Surrogate-model predictions

At the ML-predicted HSE level, a pair made of nickel in an interstitial position and an oxygen self-interstitial in m-hafnium oxide shows an E_bind for Fermi energy at mid-gap (positive = bound) of 1.01 eV.